# Estimates from a network trained on simulations for materials that may not exist (not calculations)

Crystal & Space group & Case & Method & Remark & Result \\
\hline
MgWO4(010) covered by Sr(111) & - & - & ML-r2SCAN+rVV10 & this method failed a lab check & ideal work of separation 1.15 J m-2 \\
barium tungstate & P2_1/c & N_O & ML-HSE & further charges may be stable & (0/-) level relative to the valence band maximum 2.18 eV \\
amorphous SiO2/HfO2 with an oxide layer of 75% In and 25% Gd & - & - & ML-r²SCAN & a learned potential made the glass; this method failed a lab check; the HfO2 is largely crystalline & threshold voltage shift -0.222 V \\
melt-quenched amorphous Hf0.44B0.35Mg0.21O1.61 & - & - & ML-r2SCAN+rVV10 & a learned potential made the glass & density ρ 6.23 g/cm^3 \\
amorphous Sn59Si29In12 oxide & - & - & ML-r2SCAN+rVV10 & a learned potential made the glass & E 99 GPa \\
Ti4Ru3 & R-3 & - & ML-r²SCAN & - & G-modulus 101 GPa \\
Cs2NaScBi2 & Ibam & - & ML-r2SCAN+D4 & - & predicted band gap 1.24 eV \\
tetragonal Zr3GeO8(001)/cubic GeTe(100) stack & - & - & ML-r2SCAN+rVV10 with HSE06 band edges & - & valence band offset of Zr3GeO8 with respect to GeTe -4.56 eV \\
Sr2Au4Al3Sb & P-4m2 & - & ML-r²SCAN & - & predicted band gap 0.00 eV \\
Rb4Sn2Br3Cl9 & P21/c & - & ML-r²SCAN & - & isotopically pure average lattice thermal conductivity at 300 K (r2SCAN, BTE) 0.313 W/(m K) \\
MgBeTeS & C2/c & - & ML-r2SCAN+rVV10 & - & hole mass 0.69 m_e \\
Al2O3 with a Pt3Pb overlayer & - & - & ML-r²SCAN & a learned potential made the glass & W_sep (unrelaxed) 0.61 J m-2 \\